Provenance: each value below was estimated by a machine-learned model emulating the named method, and none was calculated or measured. Some random noise has been added.

Method: ML-DFT-HSE06; property: binding energy of the complex (isolated defects minus complex) for neutral defects; structure: the Mo_La-Na_La complex in hexagonal lanthanum oxide (#164); value: 1.5 eV.
The predicted pairing energy (positive means attraction) for neutral pair from neutral constituents for bismuth replacing tellurium complexed with a vanadium interstitial in ZnTe, using ML-DFT-HSE06, is 2.4 eV.
What does ML-DFT-HSE06 give for the binding energy (positive if they attract) (between neutral defects) of B on Ge's site next to Te on O's site in alpha-quartz GeO2 (P3121)? 1.93 eV.
Modelling a nearest-neighbor Na_Ga–Pd_Ga pair in beta-gallium sesquioxide with ML-DFT-HSE06, one finds that the pair binding energy (positive if bound) for neutral defects is about 1.4 eV.
This section concerns a Ta dopant on a Zr site paired with a Mn dopant on a Hf site in monoclinic ordered Hf0.5Zr0.5O2 (Pc, no. 7, ordered alloy), whose association energy for neutral pair from neutral constituents (positive means attraction) in ML-DFT-HSE06 is 3.9 eV.
The ML-DFT-HSE06 data give the binding energy (positive if they attract) (between neutral defects) for C replacing Ga next to Cd replacing Ga in GaN as about 3.26 eV.
Based on ML-DFT-HSE06, the binding energy (positive if they attract) (between neutral defects) for Br on N's site next to Zn on Al's site in wurtzite AlN (P63mc) is estimated at 5.5 eV.
The table lists the ML-DFT-HSE06 binding energy (positive if they attract) (between neutral defects) for Ta on B's site next to interstitial Mn in BN (F-43m) as 0.8 eV.
Question: For an As–Hf defect pair (AsO–HfBe) in bromellite (beryllium oxide), what is the association energy (> 0 is attractive) for neutral pair from neutral constituents in ML-DFT-HSE06? Answer: 4.7 eV.
With exchange and correlation described by ML-DFT-HSE06, the binding energy (positive if they attract) (between neutral defects) for a B atom occupying an Al lattice site adjacent to a Si atom occupying a N lattice site in aluminum nitride is 2.1 eV.
The table lists the ML-DFT-HSE06 binding energy (positive if they attract) (between neutral defects) for iron in an interstitial position next to a tellurium atom occupying an oxygen lattice site in B1 magnesium oxide as about 1.75 eV.
In the ML-DFT-HSE06 description of monolayer MoS₂ with a vacant S site sitting right next to an extra tantalum atom on the monolayer, the pair dissociation energy (energy needed to split the neutral pair into isolated neutral defects) is 2.03 eV.
The E<sub>bind</sub> for neutral defects (isolated defects minus complex) for the Sc<sub>i</sub>-V<sub>As</sub> complex in B3 aluminum arsenide, according to ML-DFT-HSE06, is 2.04 eV.
With exchange and correlation described by ML-DFT-HSE06, the E$_{bind}$ for neutral pair from neutral constituents (energy released on pairing) for the P–Ca complex (PS–CaZn) in zinc blende ZnS is about 0.48 eV.
Note on interstitial Au next to interstitial Ta in Si2N2O (Cmc21): pairing energy (isolated defects minus complex) for neutral pair from neutral constituents with ML-DFT-HSE06 is about 2.6 eV.
For the binding energy (positive if they attract) (between neutral defects) of a complex of a Zr vacancy and a vanadium-on-Si substitution in zircon-type ZrSiO₄, ML-DFT-HSE06 yields 4.8 eV.
Based on ML-DFT-HSE06, the complex binding energy for neutral defects (> 0 is attractive) for the V_{B}–Pd_{B} center in cubic boron arsenide (F-43m) is estimated at 3.08 eV.
The ML-DFT-HSE06 value of the association energy for neutral defects (isolated defects minus complex) for an arsenic–fluorine defect pair (As_N–Fᵢ) in hexagonal BN is 1.4 eV.
